According to ML-r2SCAN and r2SCAN+rVV10, Ag1 I3 K2 (Pnma, orthorhombic) has a high-frequency dielectric constant ε_∞ of 3.4.

According to ML-r2SCAN+rVV10 with HSE06 band edges, the Cr(110)–1L BiOCl interface (remark: this method failed a lab check) has a Φ_Bn of -0.3 eV.

At the ML-hybrid DFT (HSE06) level, H6 Na1 Ni3 (C2/m, monoclinic) shows a predicted bandgap energy of 0.0 eV.

According to ML-r2SCAN+rVV10, amorphous In19.2Zn12.3W6.9O61.7 (remark: a learned potential made the glass) has a Young modulus of 89 GPa.

At the ML model of a dielectric-dependent hybrid + SOC level, the KTaxSb1−xO3 (x = 0.5)/NaSbO3 heterojunction, (001) orientation, at the in-plane lattice constant of SrTiO3 (remark: this method failed a lab check) shows a hole barrier from KTa0.5Sb0.5O3 into NaSbO3 of 0.1 eV.

At the ML-DFT (r2SCAN) level, the Pd1 Pt2 Sc1 Te10 Ti6(20-21) surface (P31m, trigonal) shows a surface energy γ of 0.5 J/m².

According to ML-r2SCAN+rVV10 with HSE06 band edges, Te2O5(10-1) with a hexagonal YSi2(10-10) overlayer (remark: this method failed a lab check) has a Φ_Bn of 0.5 eV.

According to ML-HSE06 + SOC, the GaAs/MgS1−xTex (x = 0.5) heterojunction, (001) orientation, at the in-plane lattice constant of GaAs (remark: this method failed a lab check) has an electron barrier from GaAs into MgS0.5Te0.5 of 0.5 eV.